1. CuSeO3 in Pbca: ML-DFT-r2SCAN phonon free energy at 100 K 64.1 meV/atom